Predictions of a model fitted to DFT for real and hypothetical materials:

| Formula | Space group | Theory | Result |
|---|---|---|---|
| Y2Zr2N3 | Cm | ML-r²SCAN | mean interband ε2 from 800 to 2500 nm 24.2 |
| C6H18Al4F6 | P21/c | ML-r2SCAN+rVV10 | hole density of states mass 6.9 m_e |
| Ca6La4Y5Ni27Mo18 | Cm | ML-r²SCAN | interband ε2 (0.75 eV) 57 |
| RbEuS2(0001) surface | #166 | ML-r2SCAN+rVV10 | tensile surface stress averaged over directions 0.15 N/m |
| Sc3Pt2CoIn3 | #189 | ML-r²SCAN | lowest plasmon 12.7 eV |
| MgMoRu2 | #123 | ML-r²SCAN | absorption of a small sphere in water (700 to 1350 nm) 2.92 μm²/μm³ |
| BiAl3Te6 | #1 | ML-r²SCAN | density 4.92 g/cm³ |
| Cs3RbTe18Rh12O6 | #129 | ML-r²SCAN | cohesive energy 3.93 eV/atom |
| Li2FeF4 | #65 | ML-r2SCAN+U | hole mass (along c) 13.8 m_e |
| K4YNb2SbO11 | #13 | ML-r²SCAN | density 4.55 g/cm³ |
| Sc2Hf4As3N3 | #15 | ML-r²SCAN | highest plasma frequency 3.60 eV |
| CuLu2O4(001) surface | #15 | ML-r²SCAN | estimated gap at face 0.58 eV |
| CaPdGa4 | #63 | ML-r²SCAN | formation energy with spin-orbit coupling -0.50 eV/atom |
| Cs3K2CuSb2 | R-3m | ML-r2SCAN+rVV10 | distance to the next conduction band 0.48 eV |
| Tl4SnS4 | #9 | ML-r2SCAN+rVV10 | estimated least direct gap slope with log volume 1.82 eV |
| I41/amd Mg2NF(001) on C2/c BiVO4(010) | - | ML-r2SCAN+rVV10 with HSE06 band edges | conduction offset (film less substrate) 1.95 eV |
| Pr4Sr5Mg2 | #12 | ML-r²SCAN | states at Fermi level 0.95 per eV per atom |
| disodium chromate (Na2CrO4) | #62 | ML-r²SCAN | electron mass (along c) 9.3 m_e |
| Cu3Sn2Si3P6 | #217 | ML-r²SCAN | largest shear d 1.49 pC/N |
| AlPSe | #2 | ML-r²SCAN | isochoric specific heat at 298 K 0.474 J/(g K) |
| Zr12Co5Ir5Pd2 | #71 | ML-r²SCAN | permittivity at 633 nm (ε2) 19.2 |
| La2CuNiC2 | #47 | ML-r²SCAN | net moment 0.001 μB per atom |
| Mo2N (101) (anti-anatase type) with an Al (001) overlayer | - | ML-r2SCAN+rVV10 | spacing 1.39 Å |
| Sr3CaO4 | #221 | ML-r²SCAN | transverse sound speed 3.74 km/s |
| InAlAs2O8 | P-3m1 | ML-r2SCAN shifted to the HSE06 gap + SOC | refractive index at 589 nm (across c) 1.78 |
| TlCrInF8 | #12 | ML-r2SCAN+U shifted to the HSE06 gap | birefringence at long wavelengths 0.063 |
| YPd | #221 | ML-r²SCAN | states at Fermi level with spin-orbit coupling 0.562 per eV per atom |
| NiAlHfSe4 | #142 | ML-r²SCAN | estimated least direct gap 0.36 eV |
| Ho2V2In2GaFeO2 | #160 | ML-r²SCAN | elastic constant (C12) 66 GPa |
| Zn3Co2Pt3Rh4 | #123 | ML-r²SCAN | rms Fermi velocity 4.83 ×10⁵ m/s |
| VWSi2 | #67 | ML-r²SCAN | interband ε2 (2 eV) 19.3 |
| Rb3KNp2Se6 | #12 | ML-HSE | estimated band gap with spin-orbit coupling 1.98 eV |